Surrogate-model predictions

Crystal	Functional	Remark	Result
P4/mmm FePt (001)/Pm-3m ScAl3 (111)	estimated r2SCAN+rVV10	-	work per unit area to separate the interface into two free surfaces 3.98 J/m^2
P63/mcm Zr5Al3C (10-10)/P-3m1 TiTe2 (0001)	estimated r2SCAN+rVV10	-	work per unit area to separate the interface into two free surfaces 1.26 J/m^2
R-3c GaF3 (0001)/Pnna SnWO4 (010)	estimated r2SCAN+rVV10	-	work per unit area to separate the interface into two free surfaces 0.84 J/m^2
F-43m BP(111)B on Fm-3m Li2Te(110)	estimated r2SCAN+rVV10	-	work per unit area to separate the interface into two free surfaces 0.74 J/m^2
I4/mmm NbPd3 (112)/Cmcm CaAg (010)	estimated r2SCAN+rVV10	-	work per unit area to separate the interface into two free surfaces 2.35 J/m^2
P63/mmc Ta2AlC (0001)/I-42d CuGaS2 (101)	estimated r2SCAN+rVV10	this method failed a lab check: work of separation	work per unit area to separate the interface into two free surfaces 2.88 J/m^2
P63/mmc Zn (0001)/P21/m Pt6Si5 (001)	estimated r2SCAN+rVV10	-	work per unit area to separate the interface into two free surfaces 2.44 J/m^2
Pmmn CuTe(001) on R3m ZrCl2(0001)	estimated r2SCAN+rVV10	this method failed a lab check: work of separation	work per unit area to separate the interface into two free surfaces 0.24 J/m^2
Pnma Ni2Si (101)/Im-3m W (110)	estimated r2SCAN+rVV10	-	work per unit area to separate the interface into two free surfaces 5.02 J/m^2
YVO4 (110)–NiAl (110) interface	estimated r2SCAN+rVV10	this method failed a lab check: a work of adhesion's change between two substrates	reversible work per unit area to separate the interface into two free surfaces 0.8 J/m^2
Pm-3n Cr3Si (111)/P63/mmc WS2 (0001)	estimated r2SCAN+rVV10	this method failed a lab check: work of separation	work per unit area to separate the interface into two free surfaces 1.5 J/m^2
Pm-3m TiRe (110)/Fm-3m Co (111)	estimated r2SCAN+rVV10	-	work per unit area to separate the interface into two free surfaces 5.14 J/m^2
P4/nmm SnO (001)/Immm Rb2PtS2 (001)	estimated r2SCAN+rVV10	-	work per unit area to separate the interface into two free surfaces 0.29 J/m^2
C2/c ZrMo2O8 (001)/P21/c Ca3WO6 (10-1)	estimated r2SCAN+rVV10	-	work per unit area to separate the interface into two free surfaces 1.46 J/m^2
Fm-3m Pt(100) on I4/mmm ZrAl3(001)	estimated r2SCAN+rVV10	-	work per unit area to separate the interface into two free surfaces 6.56 J/m^2
P63/mmc Hf(10-11) on P63/mmc BaNiO3(10-10)	estimated r2SCAN+rVV10	this method failed a lab check: work of separation	work per unit area to separate the interface into two free surfaces 5.65 J/m^2
Fm-3m HfC (100)/I4/mcm Hf2Si (001)	estimated r2SCAN+rVV10	-	work per unit area to separate the interface into two free surfaces 3.66 J/m^2
Ni2Si (100)–Zr (0001) interface	estimated r2SCAN+rVV10	this method has passed no lab check, and failed one on pairs that react	reversible work per unit area to separate the interface into two free surfaces 4.21 J/m^2
I4/mcm CuAl2 (211)/Fm-3m Cu (110)	estimated r2SCAN+rVV10	-	work per unit area to separate the interface into two free surfaces 3.04 J/m^2
Pm-3m LaPd3 (110)/Fm-3m DyH2 (110)	estimated r2SCAN+rVV10	-	work per unit area to separate the interface into two free surfaces 2.36 J/m^2
P63/mmc Mg (0001)/P21/c MoO2 (10-1)	estimated r2SCAN+rVV10	-	work per unit area to separate the interface into two free surfaces 2.22 J/m^2
R-3m NaHoS2 (10-14)/P42/nmc HfO2 (001)	estimated r2SCAN+rVV10	-	work per unit area to separate the interface into two free surfaces 0.74 J/m^2
C2/c Cu6Sn5 (100)/F-43m BeS (110)	estimated r2SCAN+rVV10	this method failed a lab check: work of separation	work per unit area to separate the interface into two free surfaces 0.57 J/m^2
C2/m TiO (201)/R-3m KYS2 (10-14)	estimated r2SCAN+rVV10	this method failed a lab check: work of separation	work per unit area to separate the interface into two free surfaces 1.23 J/m^2